Within ML-r2SCAN+rVV10, non-crystalline 41.2Al2O3·52.9ZrO2·5.9Lu2O3 (remark: a learned potential made the glass) is found to have a formation energy per atom of -3.44 eV per atom. Within ML-r2SCAN+rVV10, Al2 Mn1 S2 Se2 [C2] (T = 300 K) is found to have a kL (no isotope scattering) of 8.5 W/mK.